Estimated by a model fitted to DFT

Crystal	System	Theory	Remark	Result
monoclinic hafnium oxide	(Be_Hf–Li_i) defect complex	ML-DFT-HSE06	shallow levels aren't counted	(+1/+2) level's depth below the conduction band minimum 5.29 eV
sapphire (alumina)	(Si_Al–Fe_i) defect complex	ML-estimated DFT-HSE06	shallow levels aren't counted	(+3/+4) level relative to the valence band maximum 1.05 eV